Estimates from a network trained on simulations for real and hypothetical materials.

Crystal & Functional & Remark & Electron barrier [eV] \\
\hline
Mo(110)/monolayer GaSe & ML-r²SCAN+rVV10 with HSE06 band edges & this method failed a lab check & 0.9 \\